Crystal	Method	Remark	Formation energy [eV/atom]
a-S0.67Ga0.28Te0.05	ML-r2SCAN+rVV10	a learned potential made the glass	-0.39
Ni0.42Si0.26Mo0.24B0.08 metallic glass	ML-r2SCAN meta-GGA	a learned potential made the glass	-0.23